TeAl2Sn2 in #129, neutral Te vacancy defect, at the Te-rich extreme by ML-r²SCAN => defect formation energy 2.15 eV
NbTe12 in #139, neutral Te vacancy defect, at the Te-rich extreme by ML-r²SCAN => defect formation energy 0.24 eV
ZnSc2O4 spinel, neutral Sc vacancy defect, at the Sc-rich extreme by ML-r²SCAN => defect formation energy 13.56 eV
CaCu3Cd4O12 in #204, neutral O vacancy defect, at the O-rich extreme by ML-r2SCAN+U => defect formation energy -0.04 eV
monostrontium ruthenate in #20, neutral O vacancy defect, at the O-rich extreme by ML-r²SCAN => defect formation energy 3.41 eV
Gd8O11 in #9, neutral Gd vacancy defect, at the Gd-rich extreme by ML-r²SCAN => defect formation energy 2.82 eV
Al12P6PbO34 in P63/mmc, neutral Al vacancy, Al-rich by ML-r²SCAN => defect formation energy 12.82 eV
CaAg2O2 in Pnma, neutral Ag vacancy, Ag-rich by ML-r2SCAN+rVV10 => defect formation energy 0.77 eV